Cr₃HfLi₄Te₈ (No. 38) by ML-r2SCAN => formation energy from the elements -0.8 eV atom⁻¹
K3S3Pt2 (Cmcm), neutral K vacancy, K-rich by ML-r2SCAN => energy of formation 2.7 eV
cubic LaPt₂(110) covered by tetragonal Y₂BiO₂(101) by ML-r2SCAN+rVV10 (remark: this method failed a lab check) => ideal work of separation (W_sep) 1.9 J/m2
Sr2Zn(SO4)F4 (Pmma), (021) surface by ML-r2SCAN => valence band maximum below the vacuum level 6.7 eV
TaMg₂BO₆ (No. 62) by ML-HSE06 => predicted VBM–CBM gap 6.0 eV
face-centered cubic Au(100)/hexagonal SrP(10-10) by ML-r2SCAN+rVV10 with HSE06 band edges (remark: this method failed a lab check) => n-SBH 0.6 eV
ZnBa₂N₂ (No. 139), C substituting for N by ML-HSE06 (remark: further charges may be stable) => charge-state transition level (1+/0) referenced to the VBM 0.5 eV
(11-20)-oriented Hf₃Sb₄ surface (No. 160) by ML-PBEsol => surface energy γ 0.9 J/m2
B4As3P (I-42m), interstitial H, in the growth that favours it most by ML-r2SCAN with HSE06 band edges (remark: further charges may be stable) => defect formation energy at mid-gap 3.1 eV
InBS₃ (No. 9) by ML-r2SCAN => formation energy from the elements -0.5 eV atom⁻¹
Bi₈GdGe₇SbTe₁₉ (No. 8) by ML-HSE06 => predicted VBM–CBM gap 0.8 eV
Ca(111) coating on MgTiO₃(10−14) by ML-r2SCAN+rVV10 (remark: this method failed a lab check) => separation work 1.5 J/m2